Estimates, from a fitted model

# ML-estimated band gap [eV]; ML-estimated thermal conductivity λ [W/(m K)]; ML-estimated bulk modulus B [GPa]; ML-estimated Young's modulus [gigapascals]
Na6BeTe4 2.88, 1.13, 22.6, 27.9
Dy(InSe2)3 1.08, 0.70, 49.0, 54
SiC0.66N0.34 3.31, 72, 204, 391
CdSi0.95Ag2Ge0.05S4 2.70, 0.54, 61, 48.0
Cs2K2CuSb2Cl12 1.44, 0.432, 15.5, 18.8
CsTlCdTe3 1.08, 0.372, 15.7, 22.2
Ag2HgSiS4 2.20, 0.401, 58, 46.7
LiHoSe2 [R-3m, no. 166] 2.78, 2.30, 44.1, 68
Ga2SiPbS6 2.78, 0.91, 37.0, 52
BaGdAgSe3 2.10, 0.91, 47.7, 64
Nd0.9Pb0.1FeO3 2.03, 4.27, 174, 201
AgYSe2 [I-42d, no. 122] 1.85, 0.98, 54, 61
KAlTe2 2.66, 1.21, 20.0, 30.1
Hg0.9Mg0.1Br2 3.16, 0.418, 15.3, 16.5
LaCd2.9Zn0.1P3 [P63/mmc, no. 194] 0.78, 2.30, 60, 81
Tl3Fe2O4 1.66, 2.46, 43.7, 47.6
Zn0.4Cd1.6GaCuS4 2.20, 2.83, 73, 72
Bi1.97Ca0.03Se3 0.37, 1.08, 40.6, 48.6
Ba2TaGaO6 4.32, 4.15, 164, 226
Ca2Cd0.5Mn0.5TeO6 3.02, 2.11, 139, 153
HfTl4Ni2S6 0.83, 0.66, 36.7, 45.9
Sr3GeSe5 2.24, 0.86, 37.1, 50.0
CdSbO3 2.73, 2.53, 129, 133
Er2Se5O13 4.45, 1.56, 38.6, 55
In0.09Al0.91As 2.22, 18.9, 72, 100
Cs2Ti0.992Re0.008Cl6 2.26, 0.62, 12.1, 16.5
CaH4P2Co2O10 4.02, 2.39, 78, 102
InP0.45Sb0.55 0.50, 6.0, 57, 67
AgCuAsSe3 0.81, 0.52, 45.4, 42.5
CdAg2P2S5.94O0.06 2.53, 0.55, 32.7, 37.4
GdMg4Ga3O10 5.09, 4.07, 152, 185
Hg0.85Zn0.15Se 0.46, 0.78, 56, 42.5